Surrogate-model predictions

When Gd₂Ti₂O₇(110) grown on ThO₂(110) is calculated with ML-r2SCAN+rVV10, the interface separation energy is 1.11 J/m^2.
When NdCd(111) grown on Cu₃Au(111) is calculated with ML-r2SCAN+rVV10, the interface separation energy is 2.49 J/m^2.
When Pmna PdP2O6(010) on P4/nmm BaHfN2(001) is calculated with ML-r2SCAN+rVV10, the interface separation energy is 1.16 J/m^2.
When body-centered cubic W(111) grown on TiW(111) [bcc (111)] is calculated with ML-r2SCAN+rVV10, the interface separation energy is 7.99 J/m^2.